Rough figures, taken from calculations and perturbed at random

orthorhombic YF3, mobile interstitial Ni [+2], unpaired electrons: 2 by approximate HSE06 → energy barrier for diffusion (excluding formation) (along [0 1 0]) 1.24 eV
bulk 2H-WS2, single Cl atom replacing S with Cl on the S sublattice as its nearest neighbour by approximate HSE06 (remark: Cl_S–Cl_S(+2) has its parts in two layers) → binding energy (positive if they attract) (Fermi level at mid-gap) 0.02 eV
2H-MoS2, complex of Cl substituting for S and a Mo vacancy by approximate HSE06 → fixed-charge binding energy (q = -2) 1.88 eV
zinc-blende GaAs, Ga on As's site next to Zn on Ga's site by approximate HSE06 → binding energy of the -2 complex -0.38 eV
zinc-blende GaP, extra, interstitial hydrogen atom beside the phosphorus vacancy by approximate HSE06 (remark: v_P–H_i can rearrange into a lower defect; v_P can rearrange into a lower defect) → binding energy of the neutral pair 2.07 eV
monoclinic HfO2 (P21/c), nearest-neighbour pair of a single S atom replacing O and an extra Li atom between lattice sites by approximate HSE06 (remark: some electrons of S_O–Li_i(0) may be the host's own; some electrons of S_O–Li_i(-1) may be the host's own; a level of S_O–Li_i may be missing) → E(0/-1) − E_VBM 4.81 eV
HfZrO4 (Pc), Al_Hf-Si_Hf complex, an ordered alloy by approximate HSE06 (remark: some electrons of Al_Hf–Si_Hf(-3) may be the host's own; some electrons of Si_Hf(-2) may be the host's own) → complex binding energy with E_F at the conduction band's bottom 0.65 eV
InGaZnO4 (P2/m), Ag_int^+2, ordered crystalline, unpaired electrons: 1 by approximate r2SCAN (remark: In r2SCAN a form with the displaced host atom further from the guest, or the host further rearranged, lies up to 0.2 eV below the lowest compact form) → migration energy (along [0 1 0]) 0.63 eV
β-Si3N4 (P63/m), one Si atom in place of a host N atom and Ti substituting for Si on neighbouring sites by approximate HSE06 → energy of the 0/-2 transition above the valence band top 3.98 eV
α-quartz SiO2 (P3221), Al_Si-S_O complex by approximate HSE06 (remark: Al_Si–S_O(+3) may not be converged) → transition level above valence band (+3/+2) 0.43 eV
bixbyite In2O3, C on O's site next to a vacancy of O by approximate HSE06 (remark: C_O–v_O(+6) may not be converged; the host may rearrange around C_O(+4)) → defect-pair binding energy for C_O(+4) + v_O(+2) → C_O–v_O(+6) -1.51 eV
monoclinic ZrO2, Nb in place of one Zr atom paired with a Sr atom occupying a Zr site by approximate HSE06 (remark: the host may rearrange around Nb_Zr–Sr_Zr(+2); a lower state of Nb_Zr–Sr_Zr(+2) may be missing; the host may rearrange around Sr_Zr(0)) → stabilization energy of the pair in Nb_Zr(+1) + Sr_Zr(0) + h⁺ → Nb_Zr–Sr_Zr(+2) 0.68 eV